All values below are estimates from a machine-learned model of what the named method would give, not calculations or measurements. Some random noise has been added.

The complex binding energy (sum of the two neutral formation energies minus that of the neutral pair) obtained with surrogate HSE06 for the nearest-neighbour configuration of the Co_Ga substitutional defect and a single Ta atom replacing In in InGaAs2 is 0.4 eV.
For reference, the surrogate r2SCAN interface segregation energy (referenced to the dopant inside the semiconductor, negative if the best interface site attracts it) for the Li interstitial where Zr2Cu meets Si(001) (remark: an idealized interface) is -0.3 eV.
The surrogate HSE06 number for the defect-pair binding energy (all species neutral, positive for attraction) of the 1NN complex of one Au atom in place of a host B atom with O on the N sublattice in cubic BN is 4.5 eV.
As for Rh(111) in contact with WO3(010) (monoclinic tungsten trioxide structure) across an interface containing an amount of C equivalent to 0.59 ML (remark: not checked against measurements), the relaxed work of adhesion with surrogate r2SCAN comes out at about 0.5 J/m2.
Note that the surrogate r2SCAN segregation energy (dopant energy at the best interface site minus that inside the semiconductor) for Ca on Si(111) with the Al_i defect at the interface (remark: an idealized interface) is about -2.70 eV.
Density functional theory with surrogate r2SCAN puts the segregation energy (negative when the best interface site is more stable than a site inside the semiconductor) for substitutional Sb on the Si site at the interface that SiGe(001) forms with VP4 (remark: an idealized interface) at -1.0 eV.
Surrogate r2SCAN puts the bulk-to-interface transfer energy (dopant energy at the best interface site minus that in the semiconductor) for an interface between Sn and Ge(001) containing interstitial Cl (remark: an idealized interface) at about -4.36 eV.
The surrogate HSE06 result for the binding energy of a complex of one Ru atom in an interstitial position and an extra C atom between lattice sites at nearest-neighbour separation in LaAlO3 (remark: all defects neutral) is about 4.24 eV.
With exchange and correlation described by surrogate HSE06, the neutral-state binding energy for the nearest-neighbour configuration of the Bi_W substitutional defect and a single Ag atom replacing W in monolayer WS2 is about 1.3 eV.
Here the pair binding energy (neutral charge states, negative if unbound) for zinc-blende GaAs containing the Al interstitial and the Cl interstitial as nearest neighbours is given by surrogate HSE06 as about 0.9 eV.
At the surrogate HSE06 level, the interstitial binding energy (relative to the existing neutral cluster and a distant neutral interstitial, positive if bound) for the defect in Ge made by adding a single Ni interstitial to the vacancy-centred Mg4V cluster is 1.8 eV.
Modelling Cd occupying one Si site with a vacant lattice site as its nearest neighbour in Si (Fd-3m) with surrogate HSE06, one finds that the pair binding strength (energy by which the neutral pair lies below its separate neutral constituents) is 2.5 eV.
For reference, the surrogate r2SCAN dopant segregation energy for In at a site normally held by Si at the buried interface of YH2-covered Si(001) (remark: an idealized interface) is -1.0 eV.
